Output of a DFT surrogate for known or invented materials (not first-principles results):

When 1T-CoSe$_{2}$ is calculated with ML-PBEsol+SOC, the bulk resistivity at room temperature is 34 μΩ cm. When the hafnium tungsten oxide Hf$_{2}$WO$_{2}$ (R$\bar{3}$m) is calculated with ML-PBEsol+SOC, the bulk resistivity at room temperature is 34 μΩ cm. When the hafnium vanadium phosphide HfVP (P$\bar{6}$2m) is calculated with ML-PBEsol+SOC, the bulk resistivity at room temperature is 75 μΩ cm. We ran ML-GGA-PBEsol on Mg$_{2}$BC (R3m) and found that its bulk resistivity at room temperature is 8 μΩ cm. We ran ML-GGA-PBEsol on S7Ir (P4/mmm) and found that its bulk resistivity at room temperature is 50 μΩ cm. We ran ML-r²SCAN on Y$_{2}$ScInSnPt$_{4}$ (C2/m) and found that its bulk resistivity at room temperature is 47 μΩ cm. When the lithium manganese telluride LiMnTe$_{2}$ (P3m1) is calculated with ML-PBEsol+SOC, the bulk resistivity at room temperature is 82 μΩ cm. When Ta2FeAl (P4/mmm) is calculated with ML-GGA-PBEsol, the bulk resistivity at room temperature is 38 μΩ cm. When the Y-V-Sn-Pd compound Y$_{2}$V$_{6}$SnPd$_{6}$ (R$\bar{3}$m) is calculated with ML-r²SCAN, the bulk resistivity at room temperature is 129 μΩ cm. We ran ML-r²SCAN on CaB12 (Fm-3m) and found that its bulk resistivity at room temperature is 13 μΩ cm. When the vanadium ruthenium germanide V$_{2}$Ru$_{2}$Ge (R$\bar{3}$m) is calculated with ML-r²SCAN, the bulk resistivity at room temperature is 18 μΩ cm. When La24Zn7CuGe8 (P-1) is calculated with ML-r²SCAN, the bulk resistivity at room temperature is 329 μΩ cm. When Zr2Ni3Sn2 (R3m) is calculated with ML-r²SCAN, the bulk resistivity at room temperature is 83 μΩ cm. When Mg$_{2}$Sb$_{3}$Ta (P6$_{3}$/mmc) is calculated with ML-r²SCAN, the bulk resistivity at room temperature is 71 μΩ cm. We ran ML-r²SCAN on Zr$_{4}$Ge$_{3}$Si (P2$_{1}$/m) and found that its bulk resistivity at room temperature is 27 μΩ cm. When the La-Pt-Ga compound LaPtGa$_{2}$ (Cmcm) is calculated with ML-r²SCAN, the bulk resistivity at room temperature is 45 μΩ cm. We ran ML-r²SCAN on TaVCu2Si2 (P63/mmc) and found that its bulk resistivity at room temperature is 55 μΩ cm. When Ti$_{2}$Si$_{2}$C (R$\bar{3}$m) is calculated with ML-GGA-PBEsol, the bulk resistivity at room temperature is 14 μΩ cm. We ran ML-GGA-PBEsol on Hf2TiN (R-3m) and found that its bulk resistivity at room temperature is 49 μΩ cm. We ran ML-r²SCAN on the hafnium beryllium carbide Hf$_{2}$Be$_{2}$C$_{3}$ (R$\bar{3}$m) and found that its bulk resistivity at room temperature is 15 μΩ cm. We ran ML-r²SCAN on the hafnium selenide Hf$_{4}$Se$_{3}$ (R$\bar{3}$m) and found that its bulk resistivity at room temperature is 63 μΩ cm. We ran ML-r²SCAN on the Ca-Ni-Ga compound CaNiGa$_{3}$ (I4mm) and found that its bulk resistivity at room temperature is 14 μΩ cm. When Sc3O2Se2 (C2/m) is calculated with ML-r²SCAN, the bulk resistivity at room temperature is 62 μΩ cm. We ran ML-GGA-PBEsol on the Gd-Cu-Hg compound GdCuHg (P$\bar{6}$2m) and found that its bulk resistivity at room temperature is 43 μΩ cm.